A fitted model's guesses for possibly hypothetical materials (not calculations):

Calculations on Ta6Al3Zn3B9Rh20 [Fm-3m] with ML-r²SCAN yield an orientation-averaged linear expansion coefficient α(300 K) of 8.0 10⁻⁶/K.
With ML-r2SCAN+rVV10, we obtain for Li$_6$AcSb$_3$ [Immm, no. 71] an orientation-averaged linear expansion coefficient α(300 K) of 21.5 10⁻⁶/K.
With ML-r2SCAN, quasi-harmonic to first order, we obtain for Rh$_2$WO$_7$ [P3m1, no. 156] an average linear CTE at 300 K (r2SCAN) of 4.9 10⁻⁶/K.
With ML-r2SCAN, quasi-harmonic to first order, we obtain for Sc2ZrGaC [P4/mmm] an average linear CTE at 300 K (r2SCAN) of 7.4 10⁻⁶/K.
With ML-r2SCAN, quasi-harmonic to first order, we obtain for Ca2CO4 [P21/c] an average linear CTE at 300 K (r2SCAN) of 14.2 10⁻⁶/K.
With ML-r2SCAN, quasi-harmonic to first order, we obtain for Mn$_2$ScSi [Fm$\bar{3}$m, no. 225] an average linear CTE at 300 K (r2SCAN) of 16.0 10⁻⁶/K.
Calculations on CaCu$_2$S$_2$ [I4$_1$/amd, no. 141] with ML-r²SCAN yield an orientation-averaged linear expansion coefficient α(300 K) of 14.3 10⁻⁶/K.
With ML-r²SCAN, we obtain for BaZnSnSe3S [Pmc21] an orientation-averaged linear expansion coefficient α(300 K) of 12.9 10⁻⁶/K.
Calculations on Li$_3$Ac$_4$Gd$_8$Cu$_3$O$_{24}$ [Cmmm, no. 65] with ML-r²SCAN yield an orientation-averaged linear expansion coefficient α(300 K) of 11.0 10⁻⁶/K.
With ML-r2SCAN, quasi-harmonic to first order, we obtain for FeAg [R$\bar{3}$m, no. 166] an average linear CTE at 300 K (r2SCAN) of 17.9 10⁻⁶/K.
With ML-r2SCAN+rVV10, quasi-harmonic to first order, we obtain for Nb$_3$S$_4$Se$_2$ [C2/m, no. 12] an average linear CTE at 300 K (r2SCAN) of 14.7 10⁻⁶/K.
With ML-r2SCAN, quasi-harmonic to first order, we obtain for Mo2SiC [P63/mmc] an average linear CTE at 300 K (r2SCAN) of 7.5 10⁻⁶/K.
Calculations on Ti$_3$Zn$_4$SiN$_8$ [P2$_1$/m, no. 11] with ML-r²SCAN yield an orientation-averaged linear expansion coefficient α(300 K) of 5.2 10⁻⁶/K.
With ML-r2SCAN, quasi-harmonic to first order, we obtain for AlGe$_2$As [P3m1, no. 156] an average linear CTE at 300 K (r2SCAN) of 5.1 10⁻⁶/K.
Calculations on Cr2B [I4/mcm] with ML-r2SCAN, quasi-harmonic to first order yield an average linear CTE at 300 K (r2SCAN) of 5.8 10⁻⁶/K.
With ML-r²SCAN, we obtain for BeCd2Ge3As6 [P21] an orientation-averaged linear expansion coefficient α(300 K) of 7.0 10⁻⁶/K.
With ML-r²SCAN, we obtain for cadmium gallium telluride (CdGa$_2$Te$_4$) [P$\bar{4}$2$_1$m, no. 113] an orientation-averaged linear expansion coefficient α(300 K) of 9.0 10⁻⁶/K.
Calculations on GaGe$_3$N$_5$ [P2$_1$, no. 4] with ML-r2SCAN, quasi-harmonic to first order yield an average linear CTE at 300 K (r2SCAN) of 3.0 10⁻⁶/K.
Calculations on K$_2$GaAlO$_4$ [Pbca, no. 61] with ML-r2SCAN, quasi-harmonic to first order yield an average linear CTE at 300 K (r2SCAN) of 13.2 10⁻⁶/K.
Calculations on V$_3$Zn$_3$C [Fd$\bar{3}$m, no. 227] with ML-r²SCAN yield an orientation-averaged linear expansion coefficient α(300 K) of 9.6 10⁻⁶/K.
Calculations on TiSiMo$_2$W$_2$O$_{16}$ [P$\bar{1}$, no. 2] with ML-r²SCAN yield an orientation-averaged linear expansion coefficient α(300 K) of 9.7 10⁻⁶/K.
With ML-r2SCAN, quasi-harmonic to first order, we obtain for ScNi$_3$Ge$_2$ [P6$_3$/mmc, no. 194] an average linear CTE at 300 K (r2SCAN) of 13.0 10⁻⁶/K.
Calculations on Mn$_2$Be$_2$Te$_3$Se [P$\bar{1}$, no. 2] with ML-r2SCAN+rVV10 yield an orientation-averaged linear expansion coefficient α(300 K) of 7.6 10⁻⁶/K.
With ML-r2SCAN, quasi-harmonic to first order, we obtain for Mg2BPN4 [I-4] an average linear CTE at 300 K (r2SCAN) of 4.0 10⁻⁶/K.
Calculations on Cu2RbSi4 [P-62m] with ML-r2SCAN, quasi-harmonic to first order yield an average linear CTE at 300 K (r2SCAN) of 16.1 10⁻⁶/K.
With ML-r²SCAN, we obtain for Ba$_2$TaN$_3$ [C2/c, no. 15] an orientation-averaged linear expansion coefficient α(300 K) of 10.3 10⁻⁶/K.
Calculations on Na$_4$MoSe$_5$ [P$\bar{1}$, no. 2] with ML-r2SCAN, quasi-harmonic to first order yield an average linear CTE at 300 K (r2SCAN) of 30.3 10⁻⁶/K.
Calculations on BaMgSi$_2$P$_4$ [P$\bar{1}$, no. 2] with ML-r2SCAN, quasi-harmonic to first order yield an average linear CTE at 300 K (r2SCAN) of 9.5 10⁻⁶/K.
With ML-r²SCAN, we obtain for RbCrOsO6 [P312] an orientation-averaged linear expansion coefficient α(300 K) of 8.8 10⁻⁶/K.
Calculations on MgBe$_7$Si$_4$Ge$_4$N$_{16}$ [Cmcm, no. 63] with ML-r2SCAN, quasi-harmonic to first order yield an average linear CTE at 300 K (r2SCAN) of 3.7 10⁻⁶/K.
Calculations on Sc$_2$Nb$_3$Si$_4$ [P2$_1$/c, no. 14] with ML-r²SCAN yield an orientation-averaged linear expansion coefficient α(300 K) of 7.2 10⁻⁶/K.
Calculations on BaPd3Si2 [C2/m] with ML-r2SCAN+rVV10 yield an orientation-averaged linear expansion coefficient α(300 K) of 12.6 10⁻⁶/K.